Estimates, from a fitted model

ML-estimated fundamental gap [eV]:
Li$_{2}$ZnSI$_{2}$: 4.22
Sr2ZnP2: 1.68
barium ozonide: 1.82
Gd$_{9}$Ga$_{3}$H$_{2}$O$_{19}$: 5.22
NaAlSiSe$_{4}$: 3.35
SmCuSSe: 1.98
Cs$_{2}$In$_{0.02}$Sn$_{0.97}$I$_{5.98}$ (space group Fm$\bar{3}$m, no. 225): 1.27
Eu$_{0.9}$Pb$_{0.1}$Te (space group Fm$\bar{3}$m, no. 225): 1.67
Zr$_{0.44}$Ti$_{0.56}$S$_{3}$: 1.35
In$_{1.3}$Fe$_{0.7}$O$_{3}$: 2.34
MgScCuS3: 2.12
KCAs$_{0.2}$P$_{0.8}$O$_{5}$: 6.01
CuTe$_{2}$O$_{6}$F$_{2}$: 2.92
Ba$_{1.8}$Mn$_{0.2}$PdO$_{2}$F$_{2}$: 1.25
MgTiC2 (space group Pna21): 0.99
CrAg$_{0.9}$Au$_{0.1}$P$_{2}$S$_{6}$: 1.32
CaLa$_{2}$Se$_{3.2}$S$_{0.8}$: 2.25
ordered Zn$_{0.5}$Hg$_{0.5}$O$_{2}$C$_{2}$N$_{2}$: 4.09
FeP$_{3}$Cl$_{9}$N$_{3}$: 2.86
Cs$_{0.75}$Ag$_{2.25}$BO$_{3}$: 2.51
RbNiH$_{3}$: 2.49
Cd0.5Zn0.5Cl2: 5.52
bismuth(I) chloride: 0.58
CdGe$_{0.06}$Si$_{0.94}$As$_{2}$: 1.48
PbCo3P4O14: 3.78
Zn$_{0.03}$Cd$_{0.97}$Te: 1.52
HfS0.5Se1.5: 1.34
Gd$_{2}$MgS$_{4}$: 3.13
Tc$_{2}$Ge$_{2}$P$_{5}$: 0.58
Rb$_{2}$HgNb$_{2}$Se$_{2.75}$S$_{8.25}$: 1.85
Zn$_{2}$SiS$_{4}$: 3.70
In$_{0.9}$Sc$_{0.1}$WClO$_{3}$: 2.35